NaPaTiTe5 (space group C2/c) | ML-r2SCAN | effective mass of holes 0.70 m₀
Ca2CuO3ScSe (space group P4/nmm) | ML-r2SCAN | effective mass of holes 1.14 m₀
NaSr6Y6B2S4O31 (space group P1) | ML-r2SCAN | effective mass of holes 14.4 m₀
Mo2P7Sr5 (space group P-1) | ML-r2SCAN+rVV10 | effective mass of holes 2.88 m₀
Ni3Rb2Se4 (space group P63/mmc) | ML-r2SCAN+rVV10 | effective mass of holes 2.17 m₀
AgF6NaSi (space group Immm) | ML-r2SCAN | effective mass of holes 10.8 m₀
CaLu4NaO8Rb (space group P21/m) | ML-r2SCAN | effective mass of holes 3.21 m₀
GaHoRh2Se6 (space group R3c) | ML-r2SCAN | effective mass of holes 1.34 m₀
K2LaLiSb2 (space group C2) | ML-r2SCAN+rVV10 | effective mass of holes 0.88 m₀
CeLaNa2Te4 (space group P2/m) | ML-r2SCAN+rVV10 | effective mass of holes 8.7 m₀
Na2O4Sr (space group I-42d) | ML-r2SCAN | effective mass of holes 8.2 m₀
ordered CaTe0.2S0.8 (space group I4/m) | ML-r2SCAN+rVV10 | effective mass of holes 0.76 m₀